{"compound": "melt-quenched amorphous SiSeS (atomic ratio Si:Se:S = 48:13:39)", "method": "an ML model of a learned potential", "density (d) [g/cm³]": 2.24}